Estimates for ideal, clean interfaces

Within ML-r²SCAN+rVV10, SnO₂(110) [P4₂/mnm]/Pb₃O₄(100) [Pbam] is found to have a work of separation (WoS) of 0.98 J/m².